{"compound": "Mn4Sc3Ga", "space_group": "R3", "method": "ML-r2SCAN meta-GGA", "permittivity at 633 nm (ε1)": -0.9}
{"compound": "barium sulfite (BaSO3)", "space_group": "P21/m", "method": "ML-r2SCAN meta-GGA", "elastic constant (C13) [GPa]": 34}
{"compound": "GaAl2As3", "space_group": "Cc", "system": "Si replacing Ga, growth conditions giving the lowest defect formation energy", "method": "ML-r²SCAN+rVV10 with HSE06 band edges", "remark": "further charges may be stable", "formation energy with Fermi level at valence band top (charge 0) [eV]": 1.40}
{"compound": "Mn3Al2NiPt2", "space_group": "P1", "method": "ML-r2SCAN meta-GGA", "density [g/cm³]": 9.9}